crystal; functional; VBO (ZrSe2 − GeO2) [eV]
P-3m1 ZrSe2(0001) on P42/mnm GeO2(100); ML-r²SCAN+rVV10 with HSE06 band edges; 3.46